Machine-learning estimates, not calculations

HfO2 in Pca21, vacancy-assisted Br on O sites (with V_O) [+1], polar orthorhombic
functional: surrogate r2SCAN
migration enthalpy: 2.92 eV

GeO2, Mo atom at an interstitial site in charge state +3, α-quartz
functional: estimated HSE06
activation energy for migration: 0.98 eV

MoS2, interstitially diffusing Ni in the +1 charge state, bulk 2H
functional: ML-estimated r2SCAN
energy barrier for diffusion (excluding formation): 0.74 eV

garnet Y3Al5O12, Te substituting O and migrating via a O vacancy with charge 0
functional: ML-r2SCAN
migration barrier: 3.86 eV

ZrO2 in P21/c, Co in interstitial configuration with charge +2, monoclinic
functional: ML-estimated r2SCAN
migration barrier: 3.2 eV

AlAs in F-43m, mobile interstitial Pd [+1], zinc-blende
functional: ML-HSE06
long-range migration barrier: 0.4 eV

silicon, Ru on interstitial sites in charge state +1
functional: ML-r2SCAN
activation energy for migration: 0.85 eV

TiO2 in P42/mnm, +6 state of Mo_int, rutile
functional: ML-predicted r2SCAN
migration barrier: 1.34 eV

α-Al2O3, interstitial Ba atoms in the +2 charge state
functional: ML-estimated HSE06
migration barrier: 3.32 eV

InGaAs2, interstitial Al atom carrying total charge +1, ordered zinc-blende
functional: ML-predicted r2SCAN
activation energy for migration: 0.95 eV

CaF2, Au_int, q = -1, fluorite-type
functional: estimated HSE06
activation energy for migration: 1.06 eV

SiC in P63mc, +2 state of diffusing Hf interstitials, 4H
functional: ML-predicted r2SCAN
migration barrier: 2.1 eV

hexagonal La2O3, diffusing As interstitials in charge state +1
functional: ML-estimated r2SCAN
kinetic barrier to long-range diffusion: 1.07 eV

SnO, Co interstitial with charge 0, tetragonal
functional: ML-HSE06
kinetic barrier to long-range diffusion: 0.59 eV

TiSi2 in Fddd, Li_Si–V_Si pair, C54
functional: surrogate r2SCAN
long-range migration barrier: 1.16 eV

MgO, Sr_Mg + V_Mg complex in charge state -2, rock-salt
functional: ML-r2SCAN
kinetic barrier to long-range diffusion: 2.47 eV